RaAg2SnS4 in P3121; ML-r2SCAN and r2SCAN+rVV10; electronic dielectric constant: 5.99
Zn₃In₂Te₆ in No. 86; ML-DFT-HSE06; electronic dielectric constant: 7.61
RbSCN (rubidium thiocyanate) in No. 11; ML-DFT-HSE06; electronic dielectric constant: 2.60
CPN₃ in No. 4; ML-DFT-r2SCAN; electronic dielectric constant: 3.54
Y11Ga20TiO48 in F222; ML-DFT-r2SCAN; r2SCAN-calculated ε_inf: 4.06
LiZnAs (lithium zinc arsenide) in No. 129; ML-r2SCANh; electronic dielectric constant: 9.5
Na₂Ge₂O₅ (sodium digermanate) in No. 37; ML-DFT-r2SCAN; r2SCAN-calculated ε_inf: 2.67
SmInN₂ in No. 166; ML-DFT-r2SCAN; electronic dielectric constant: 8.3
MgGe2B2O8 in P-1; ML-r2SCAN and r2SCAN+rVV10; electronic dielectric constant: 3.26
Cs₄PbBr₆ (tetracesium lead hexabromide) in No. 167; ML-DFT-HSE06; electronic dielectric constant: 3.02
Cs₂Sc₂GaPO₈ in No. 2; ML-DFT-r2SCAN; r2SCAN-calculated ε_inf: 2.93
LiFeSe₂ in No. 111; ML-r2SCAN and PBEsol+U; electronic dielectric constant: 8.1
Li₁₁ZrP₅ in No. 8; ML-DFT-r2SCAN; electronic dielectric constant: 7.11
NaSbF₄ (sodium tetrafluoroantimonate) in No. 14; ML-DFT-HSE06; electronic dielectric constant: 2.31
CaMg2(PO4)2 in P-1; ML-DFT-HSE06; electronic dielectric constant: 2.50
MnBi₂O₈ in No. 15; ML-DFT-HSE06; electronic dielectric constant: 5.51